Task: estimate the ML-r2SCAN+rVV10 result for F-43m ErNiSb(110) on R-3m RbYS2(10-14) (remark: this method failed a lab check).
Answer: W_sep 0.86 J/m2

Task: estimate the ML-r²SCAN result for the (301) surface of Tm5Ir2 (space group C2/c).
Answer: surface energy γ 1.26 J/m2

Task: estimate the ML-HSE result for a H interstitial in monoclinic AgZnInSe₃ (space group #8) (remark: further charges may be stable).
Answer: transition level ε(+/0) measured from the VBM 0.95 eV

Task: estimate the ML-DD-RSH-CAM result for a H interstitial in cubic ordered Hg₀.₇₅Zn₀.₂₅S (space group #215) (remark: further charges may be stable).
Answer: transition level ε(+/0) measured from the VBM 1.30 eV